# Properties predicted by machine learning for materials that may not exist (not simulated directly)

## tetragonal Ac2Te8Zn5 (I-4m2)
ML-r2SCAN+rVV10 results
C44: 23.0 GPa

## rhombohedral Ca3Ge4Mg7 (R-3m)
ML-r2SCAN results
C44: 34.5 GPa

## hexagonal AgBCaNi3 (P6/mmm)
ML-r2SCAN results
C44: 51.1 GPa

## tetragonal ScZn12 (I4/mmm)
ML-r2SCAN results
C44: 64.4 GPa

## Mg6In22Sn5 (P4/mmm)
ML-r2SCAN results
C44: 8.2 GPa

## orthorhombic BeC6Co2Mo5Ru4 (Pnma)
ML-r2SCAN results
C44: 159.2 GPa

## Mg2Ti4CRu (P-3m1)
ML-r2SCAN results
C44: 37.9 GPa

## tetragonal BiNb2Si2 (I4/mmm)
ML-r2SCAN results
C44: 56.8 GPa

## orthorhombic IrScSi (Pnma)
ML-r2SCAN results
C44: 117.1 GPa

## tetragonal Bi2Ce4Sn (I-42d)
ML-r2SCAN+rVV10 results
C44: 24.8 GPa

## rhombohedral CGaV2 (R-3m)
ML-r2SCAN results
C44: 124.1 GPa

## tetragonal FeNbPt2 (P4/mmm)
ML-r2SCAN results
C44: 135.4 GPa

## triclinic C20H14I4O4 (P-1)
ML-r2SCAN+rVV10 results
C44: 8.5 GPa

## orthorhombic LaY3 (Fmmm)
ML-r2SCAN results
C44: 23.3 GPa

## orthorhombic CrFeInO4 (Imma)
ML-r2SCAN+U results
C44: 76.2 GPa

## La4MgGa7FeNi (P-3m1)
ML-r2SCAN results
C44: 40.3 GPa